Approximate values from a learned model.

We ran ML-r2SCAN+rVV10 on S3 Se6 Si1 Y5 (Pnma, #62) and found that its shear modulus μ is 33.4 GPa.